ML-DFT (PBEsol) gives the In2Pt2H (010) surface (space group Cmce, orthorhombic) a surface energy γ of 0.91 J m⁻².
ML-DFT (r2SCAN) gives TiSO4 (space group Ima2, orthorhombic) a clamped-ion permittivity ε∞ computed with the r2SCAN functional of 4.65.
ML-r2SCAN+rVV10 gives a film of In(101) on AlF3(11−20) (remark: this method failed a lab check) an interface separation energy of 0.21 J m⁻².
ML-r2SCAN+rVV10 gives CoCuC (space group P4/nmm, tetragonal) a bare plasma frequency ωpl of 3.39 eV.
ML-r2SCAN+rVV10 gives the KYSiSe4 (110) surface (space group P21, monoclinic) an IP of 5.23 eV.
ML-DFT (r2SCAN) gives a neutral vacancy on the vanadium sublattice in Mg2ScV2Au2 (space group Cm, monoclinic) (vanadium-rich environment) a formation energy E_f of 1.21 eV.
ML-hybrid DFT (HSE06) gives As2O5 (space group C2/c, monoclinic) an estimated E_gap of 3.47 eV.
ML-DFT (r2SCAN) gives the YCu2Si (120) surface (space group Pmmn, orthorhombic) a work function of 3.78 eV.
ML-r2SCAN+rVV10 gives K2LiBaBr5 (space group Cmc21, orthorhombic) a hole effective mass mh* of 3.8 m_0.
ML-r2SCAN+U gives Na2Ni5MnO8 (space group Immm, orthorhombic) a shear elastic modulus of 91 GPa.
ML-DFT (r2SCAN) gives Ga5Fe2GeIr3Rh7 (space group Immm, orthorhombic) a bare plasma frequency ωpl of 3.12 eV.
ML-DFT (r2SCAN) gives the Ru3IrTe8 (001) surface (space group P2/m, monoclinic) a work function of 4.83 eV.
ML-DFT (r2SCAN) predicts that MnRh5Al4 (space group Pm, monoclinic) has a shear elastic modulus of 100 GPa.
ML-DFT (r2SCAN) gives Ba4BeO5 (space group Pc, monoclinic) (remark: without LO-TO splitting) a maximum zone-center phonon frequency (no LO-TO splitting) of 778 cm^-1.
ML-hybrid DFT (HSE06) predicts that Ba4Ge4Mo3WO24 (space group P2/c) has an ε_inf of 3.64.
ML-DFT (r2SCAN) gives the (201) surface of TaCuGaGe (space group Pmmm) a surface energy γ of 1.05 J m⁻².
ML-DFT (r2SCAN) gives silver containing dissolved mercury at 750 kelvin a Gibbs free energy of grain boundary segregation of -0.13 eV.
ML-r2SCAN+rVV10 predicts that δ-TaNi3(010)/orthorhombic perovskite BaTiO3(100) (remark: this method failed a lab check) has a work of separation per unit area of 2.72 J m⁻².
an ML model of an optimally tuned hybrid with spin-orbit coupling gives Li2Ta4Al4O17 (space group P1) an estimated E_gap of 6.09 eV.
ML-DFT (r2SCAN) predicts that Ba2Ca3Ag4 (space group C2/m, monoclinic) has a bare plasma frequency ωpl of 2.80 eV.
ML-HSE06 + spin-orbit coupling predicts that the InGaAs (In content 50%)–GaAsSb (Sb content 25%) heterointerface, pseudomorphic on GaAs(001) (remark: this method failed a lab check) has a valence band offset (In0.5Ga0.5As relative to GaAs0.75Sb0.25) of -0.20 eV.
ML-r2SCAN+rVV10 predicts that Hf-Al-Zr-Si-O glass (cation ratio Hf:Al:Zr:Si = 40:27:20:13) (remark: a learned potential made the glass) has a density of 6.29 g cm⁻³.
ML-r2SCAN+rVV10 predicts that monolayer HfS2 on Rh(111) has an ideal work of separation (unrelaxed) of 1.64 J m⁻².
ML-DFT (r2SCAN) gives the CrTi2 (102) surface (space group I4/mmm, tetragonal) a work function of 3.96 eV.
ML-DFT (r2SCAN) predicts that the (0001) surface plane of In2Ga3O6(AsO4) (space group P-3, trigonal) has an IP of 8.40 eV.
ML-r2SCAN+U gives the Pd2TiO6 (001) surface (space group C2/m, monoclinic) a surface energy γ of 0.58 J m⁻².
ML-hybrid DFT (HSE06) predicts that N substituting for Sb in BaNbSbO6 (space group P-31c, trigonal) (remark: further charges may be stable) has an E(-/0) - E_VBM of 2.73 eV.
ML-DFT (r2SCAN) gives Sr2PtCuN (space group P4/mmm, tetragonal) a shear elastic modulus of 38.3 GPa.
ML-r2SCAN+rVV10 predicts that bilayer FeTe (remark: this method failed a lab check) has a separation energy per unit area of 0.324 J m⁻².
ML-r2SCAN+U predicts that Sr8Co5RuO16 (space group P2/c) (at 300 K) has an isotope-pure lattice thermal conductivity (LTC) of 2.63 W/(m K).
ML-DFT (PBEsol) gives Ra4Ga2O7 (space group P63/mmc) an estimated E_gap of 2.01 eV.
ML-DFT (r2SCAN) predicts that the Ba4HfTiS6O2 (-221) surface (space group P-1, triclinic) has a surface energy γ of 0.47 J m⁻².